Values estimated by a neural network for possibly hypothetical materials:

We ran ML-r2SCAN+rVV10 with HSE06 band edges on a cubic BaMoO$_{3}$(110)/rhombohedral RbLaO$_{2}$(10$\bar{1}$1) stack (remark: this method failed a lab check) and found that its n-type barrier height is 1.8 eV.

When PdGe on diamond(001) is calculated with ML-r2SCAN with HSE06 band edges (remark: this method failed a lab check), the n-type barrier height is 4.6 eV.

When PtZn3 [P63/mmc] is calculated with ML-r2SCAN, the K$_{0}$ is 148 GPa.

We ran ML-RPBE on an orthorhombic Ni$_{2}$Si$_{3}$Zr$_{3}$(010) slab [Cmcm, #63] and found that its DFT (RPBE) adsorption energy for H* is -0.3 eV.

When CuBe2AlO4 [R-3m] is calculated with ML-r2SCAN+U, the electron effective mass is 0.8 mₑ.

We ran ML-HSE06 on a rhombohedral Al$_{2}$GaO$_{6}$Sc(0001) slab [R3, #146] (from the bulk band edges) and found that its ionization potential (IP) is 7.4 eV.

We ran an ML model of a learned potential on La$_{0.38}$Si$_{0.36}$Al$_{0.26}$O$_{1.68}$ glass and found that its density is 4.2 g cm⁻³.

We ran ML-r2SCAN+rVV10 on Pcca BiGaO3(001) on I23 Bi12GeO20(110) (remark: this method failed a lab check) and found that its work of separation is 0.9 J m-2.

We ran ML-HSE06 on the H self-interstitial in monoclinic H$_{3}$La$_{2}$N$_{3}$ [C2/m, #12] (remark: further charges may be stable) and found that its (0/-1) charge transition level above the VBM is 2.4 eV.

We ran ML-r2SCAN+rVV10 on the ZnO(10$\bar{1}$0) (wurtzite structure)–CuAu(101) interface (remark: this method failed a lab check) and found that its work of separation is 1.4 J m-2.

We ran an ML model of a dielectric-dependent hybrid+SOC on the junction between NaTa$_{0.25}$Sb$_{0.75}$O$_{3}$ and CaHf$_{0.75}$Ge$_{0.25}$O$_{3}$ grown on KTaO$_{3}$(001) (remark: this method failed a lab check) and found that its valence-band offset (first layer minus the second layer) is -0.2 eV.

We ran ML-r2SCAN on Ra2TaCdBi3O10 [P-4m2] and found that its static dielectric constant κ is 48.

We ran ML-HSE06 on triclinic O$_{13}$S$_{5}$Sc$_{2}$ [P$\bar{1}$, #2] and found that its estimated electronic band gap is 4.5 eV.

We ran ML-G0W0 with spin-orbit coupling on Pb2TeCl2 [Pnma] and found that its estimated electronic band gap is 1.8 eV.

We ran ML-r2SCAN on monoclinic Ac$_{6}$Ce$_{3}$N$_{10}$ [Cm, #8] and found that its K$_{0}$ is 109 GPa.

We ran ML-r2SCAN+U on monoclinic CuNaO$_{2}$ [C2/c, #15] and found that its estimated electronic band gap is 1.0 eV.